## MnCa$_{5}$Ba$_{2}$P$_{4}$Se$_{12}$S$_{6}$ [Pca2$_{1}$]
ML-r2SCAN+rVV10 and r2SCAN results
maximum longitudinal piezoelectric stress coefficient: 0.4 C/m2

## SnCa$_{3}$Sr$_{10}$Te$_{4}$S$_{10}$ [P2$_{1}$2$_{1}$2$_{1}$]
ML-r2SCAN+rVV10 and r2SCAN results
maximum longitudinal piezoelectric stress coefficient: 0.1 C/m2